# Estimates from a network trained on simulations (not calculations)

When Sr5ScNb3CuO15 (P63mc) is calculated with ML-r²SCAN shifted to the HSE06 gap, the energy at which direct absorption first reaches 1 per micrometre is 3.48 eV.

We ran ML-r²SCAN shifted to the HSE06 gap on triclinic SrZrN₃ (P1, triclinic) and found that its energy at which direct absorption first reaches 1 per micrometre is 1.66 eV.

When tetragonal BeZnSn₂As₄ (I-4, tetragonal) is calculated with ML-r²SCAN shifted to the HSE06 gap, the energy at which direct absorption first reaches 1 per micrometre is 1.26 eV.

We ran ML-r²SCAN+rVV10 shifted to the HSE06 gap on rhombohedral AlP₂O₆ (R3, rhombohedral) and found that its energy at which direct absorption first reaches 1 per micrometre is 6.53 eV.

When orthorhombic FrMgAlF₆ (Imma, orthorhombic) is calculated with ML-r²SCAN shifted to the HSE06 gap, the energy at which direct absorption first reaches 1 per micrometre is 9.28 eV.

When CsTiSnCl6 (C2) is calculated with ML-r²SCAN+U+rVV10 shifted to the HSE06 gap, the energy at which direct absorption first reaches 1 per micrometre is 2.75 eV.

When tetragonal RbBa₂Cr₂F₁₁ (I4/mmm, tetragonal) is calculated with ML-r²SCAN+U shifted to the HSE06 gap, the energy at which direct absorption first reaches 1 per micrometre is 6.77 eV.

We ran ML-r²SCAN+U shifted to the HSE06 gap on orthorhombic BiGaO₃ (Pnma, orthorhombic) and found that its energy at which direct absorption first reaches 1 per micrometre is 4.13 eV.

We ran ML-r²SCAN shifted to the HSE06 gap on tetragonal Li₂MgF₄ (P4₁22, tetragonal) and found that its energy at which direct absorption first reaches 1 per micrometre is 9.81 eV.

When triclinic C₂₈H₂₄N₈O₁₀Zn (P-1, triclinic) is calculated with ML-r²SCAN+rVV10 shifted to the HSE06 gap, the energy at which direct absorption first reaches 1 per micrometre is 3.10 eV.

When Zr(CO3)2 (Pbcn) is calculated with ML-r²SCAN+rVV10 shifted to the HSE06 gap, the energy at which direct absorption first reaches 1 per micrometre is 5.73 eV.

When orthorhombic Ac(NF₃)(BF₄)₂ (Pnma, orthorhombic) is calculated with ML-r²SCAN shifted to the HSE06 gap, the energy at which direct absorption first reaches 1 per micrometre is 5.24 eV.

We ran ML-r²SCAN shifted to the HSE06 gap on hexagonal CsV₃O₆(SeO₃)₂ (P6₃, hexagonal) and found that its energy at which direct absorption first reaches 1 per micrometre is 4.01 eV.

When triclinic AgPuSn₂Br₈ (P-1, triclinic) is calculated with ML-r²SCAN+rVV10 shifted to the HSE06 gap, the energy at which direct absorption first reaches 1 per micrometre is 3.08 eV.

We ran ML-r²SCAN+rVV10 shifted to the HSE06 gap on orthorhombic ordered MnBBr₁.₅Cl₀.₅ (Cmm2, orthorhombic) and found that its energy at which direct absorption first reaches 1 per micrometre is 3.09 eV.

We ran ML-r²SCAN+rVV10 shifted to the HSE06 gap on monoclinic RbPaOSe₂ (P2₁/m, monoclinic) and found that its energy at which direct absorption first reaches 1 per micrometre is 3.11 eV.

When monoclinic ordered Na₀.₈₇₅Li₀.₁₂₅Mg₂GaTe₄ (C2/c, monoclinic) is calculated with ML-r²SCAN+rVV10 shifted to the HSE06 gap, the energy at which direct absorption first reaches 1 per micrometre is 2.49 eV.

When Sr2UO5 (P21/c) is calculated with ML-r²SCAN shifted to the HSE06 gap, the energy at which direct absorption first reaches 1 per micrometre is 4.45 eV.

When triclinic B₃₆H₃₄N₂ (P-1, triclinic) is calculated with ML-r²SCAN+rVV10 shifted to the HSE06 gap, the energy at which direct absorption first reaches 1 per micrometre is 5.20 eV.

When monoclinic LiBeGaCl₄ (P2₁/m, monoclinic) is calculated with ML-r²SCAN+rVV10 shifted to the HSE06 gap, the energy at which direct absorption first reaches 1 per micrometre is 5.26 eV.

When trigonal LiTmCaF₆ (P-31c, trigonal) is calculated with ML-r²SCAN shifted to the HSE06 gap, the energy at which direct absorption first reaches 1 per micrometre is 9.70 eV.

We ran ML-r²SCAN shifted to the HSE06 gap on monoclinic La₄Hf₃O₈S₄ (C2, monoclinic) and found that its energy at which direct absorption first reaches 1 per micrometre is 4.01 eV.

When monoclinic Ba₂GaSnP (P2₁/m, monoclinic) is calculated with ML-r²SCAN+rVV10 shifted to the HSE06 gap, the energy at which direct absorption first reaches 1 per micrometre is 0.65 eV.

We ran ML-r²SCAN+rVV10 shifted to the HSE06 gap on tetragonal Cs₂ZrIBr₅ (I4mm, tetragonal) and found that its energy at which direct absorption first reaches 1 per micrometre is 3.36 eV.